Surrogate-model predictions

Compound; Functional; Remark; Work of separation [J/m²]
BaMg2Bi2(0001) (P-3m1) with a Ba2Nb5O9(001) (P4/mmm) overlayer; ML-estimated r2SCAN+rVV10; this method failed a lab check: work of separation; 1.11
Rh(111)/B-ended MoB2(0001); ML-estimated r2SCAN+rVV10; this method has passed no lab check, and failed one on pairs that react; 4.8
Fm-3m Ag(100) on P21/m ZrS3(001); ML-estimated r2SCAN+rVV10; this method failed a lab check: work of separation; 0.69
Al(110) (Fm-3m) with a CuAu(110) (P4/mmm) overlayer; ML-estimated r2SCAN+rVV10; -; 2.65
Rh(111) (Fm-3m) with a ScPd3(111) (Pm-3m) overlayer; ML-estimated r2SCAN+rVV10; -; 3.97
TiSi2(001) (Cmcm) with a Ra(110) (Im-3m) overlayer; ML-estimated r2SCAN+rVV10; -; 1.28
HfRu(100) (Pm-3m) with a RuO2(100) (P4_2/mnm) overlayer; ML-estimated r2SCAN+rVV10; -; 5.29
Pbcn W2C(101) on Cmce LaOS(110); ML-estimated r2SCAN+rVV10; this method failed a lab check: work of separation; 2.9